# Output of a DFT surrogate (not first-principles results)

When Si on the Al site in monoclinic Cu₂Al₂Te₃S (space group C2) is calculated with ML-DD-RSH-CAM (remark: further charges may be stable), the (+1/0) CTL above the VBM is 1.60 eV. When the O self-interstitial in aragonite-type lanthanum borate is calculated with ML-r2SCAN with HSE06 band edges (remark: further charges may be stable), the (+1/0) CTL above the VBM is 0.76 eV. When Ta on the Zr site in rhombohedral ZrNBr (zirconium nitride bromide) (space group R3̄m) is calculated with ML-HSE06 (remark: further charges may be stable), the (+1/0) CTL above the VBM is 2.33 eV. We ran ML-r2SCAN with HSE06 band edges on Au on the In site in orthorhombic AgBi₂InS₅ (space group Cmc2₁) (remark: further charges may be stable) and found that its (+1/0) CTL above the VBM is 0.31 eV. We ran ML-DD-RSH-CAM on V on Y's site in BaY2Si2O7F2 (space group P-1) (remark: further charges may be stable) and found that its (+1/0) CTL above the VBM is 2.56 eV. We ran ML-DD-RSH-CAM on Sn on Ga's site in ZnGa2SiAs4 (space group I-42m) (remark: further charges may be stable) and found that its (+1/0) CTL above the VBM is 1.77 eV. When Zr on the La site in monoclinic LaY₇O₁₂ (space group C2/c) is calculated with ML-HSE06 (remark: further charges may be stable), the (+1/0) CTL above the VBM is 4.93 eV. We ran ML-DD-RSH-CAM on Si on the Al site in monoclinic GaAl₇N₈ (space group Cm) (remark: further charges may be stable) and found that its (+1/0) CTL above the VBM is 6.07 eV. We ran ML-HSE06 on an In-on-Ag antisite defect in orthorhombic AgIn₅Te₈ (space group Cmm2) (remark: further charges may be stable) and found that its (+1/0) CTL above the VBM is 0.98 eV. We ran ML-r2SCAN with HSE06 band edges on the Y self-interstitial in monoclinic K₂TlYO₄ (space group P2₁/c) (remark: further charges may be stable) and found that its (+1/0) CTL above the VBM is 2.63 eV. When a S-on-Hg antisite defect in cubic Hg₃S₂F₂ (space group I2₁3) is calculated with ML-r2SCAN+rVV10 with HSE06 band edges (remark: further charges may be stable), the (+1/0) CTL above the VBM is 1.41 eV. When Ga on S's site in SrY2S4 (space group Cmcm) is calculated with ML-r2SCAN+rVV10 with HSE06 band edges (remark: further charges may be stable), the (+1/0) CTL above the VBM is 1.79 eV. When the Ag self-interstitial in triclinic AgLa₃O₂(PO₄)₂ (space group P1) is calculated with ML-r2SCAN with HSE06 band edges (remark: further charges may be stable), the (+1/0) CTL above the VBM is 2.92 eV. We ran ML-HSE06 on interstitial Li in BaTe (space group Fm-3m) (remark: further charges may be stable) and found that its (+1/0) CTL above the VBM is 2.30 eV. We ran ML-r2SCAN with HSE06 band edges on F on the O site in monoclinic Y₂Zn₂O₅ (space group C2/m) (remark: further charges may be stable) and found that its (+1/0) CTL above the VBM is 3.99 eV. We ran ML-r2SCAN+rVV10 with HSE06 band edges on Sb vacancy in MgSnSb2 (space group I-42d) (remark: further charges may be stable) and found that its (+1/0) CTL above the VBM is 0.14 eV. When interstitial H in Si3GeO8 (space group Immm) is calculated with ML-HSE06 (remark: further charges may be stable), the (+1/0) CTL above the VBM is 4.84 eV. We ran ML-HSE06 on S on As's site in BeSnAs2 (space group I-42d) (remark: further charges may be stable) and found that its (+1/0) CTL above the VBM is 0.85 eV. We ran ML-HSE06 on interstitial Cu in tetragonal BiVO₄ (bismuth vanadate) (space group I4₁/amd) (remark: further charges may be stable) and found that its (+1/0) CTL above the VBM is 3.03 eV. When Zr on the La site in tetragonal NaLaS₂ (sodium lanthanum sulfide) (space group I4₁/amd) is calculated with ML-HSE06 (remark: further charges may be stable), the (+1/0) CTL above the VBM is 2.59 eV. When C on O's site in WO(P2O7) (space group C2/m) is calculated with ML-r2SCAN+rVV10 with HSE06 band edges (remark: further charges may be stable), the (+1/0) CTL above the VBM is 2.48 eV. We ran ML-DD-RSH-CAM on W on the Ta site in M-terbium tantalate (remark: further charges may be stable; 4f levels left out) and found that its (+1/0) CTL above the VBM is 4.24 eV. When F on the O site in monoclinic La₂TeO₆ (lanthanum orthotellurate) (space group P2/c) is calculated with ML-HSE06 (remark: further charges may be stable), the (+1/0) CTL above the VBM is 3.47 eV. When Ge on B's site in SiB3 (space group Imma) is calculated with ML-r2SCAN with HSE06 band edges (remark: further charges may be stable), the (+1/0) CTL above the VBM is 1.88 eV.